Machine-learning estimates, not calculations

When R-3m NaInSe2(01-12) on C2/m Ga2O3(100) is calculated with surrogate r²SCAN+rVV10, the ideal work of separation (W_sep) is 0.22 J/m². We ran surrogate r²SCAN+rVV10 on Pnma YScO3(100) on F-43m InSb(110) and found that its ideal work of separation (W_sep) is 0.64 J/m². We ran surrogate r²SCAN+rVV10 on Fm-3m ThGe(100) on Pm-3m YZn(110) and found that its ideal work of separation (W_sep) is 1.89 J/m². We ran surrogate r²SCAN+rVV10 on P63/mmc Zr(10-11) on P63/mmc Co(0001) and found that its ideal work of separation (W_sep) is 4.34 J/m². When Pm-3m VRh3(100) on Cmcm YSi(001) is calculated with surrogate r²SCAN+rVV10, the ideal work of separation (W_sep) is 3.66 J/m². We ran surrogate r²SCAN+rVV10 on CoGa(110) [Pm3̄m] deposited on LiGa(110) [Fd3̄m] and found that its ideal work of separation (W_sep) is 2.14 J/m². We ran surrogate r²SCAN+rVV10 on P-3m1 Sb2Te(0001) on I4/mcm TlInTe2(100) (remark: this method failed a lab check: work of separation) and found that its ideal work of separation (W_sep) is 0.27 J/m². We ran surrogate r²SCAN+rVV10 on LiTl(100) [Pm3̄m] deposited on YB₄(001) [P4/mbm] and found that its ideal work of separation (W_sep) is 2.96 J/m². When Ni₃N(112̄1) [P6₃22] deposited on RbDyS₂(0001) [R3̄m] is calculated with surrogate r²SCAN+rVV10 (remark: this method failed a lab check: work of separation), the ideal work of separation (W_sep) is 0.45 J/m². When Au(001)/KBr(001) is calculated with surrogate r²SCAN+rVV10 (remark: this method failed a lab check: a work of adhesion's change between two substrates), the separation work is 0.48 J/m². When V(110)/Nb₂C(011̄2) is calculated with surrogate r²SCAN+rVV10 (remark: this method has passed no lab check, and failed one on pairs that react), the separation work is 4.29 J/m². When CuS₂(110) [Pa3̄] deposited on BP(110) [F4̄3m] is calculated with surrogate r²SCAN+rVV10 (remark: this method failed a lab check: work of separation), the ideal work of separation (W_sep) is 1.39 J/m².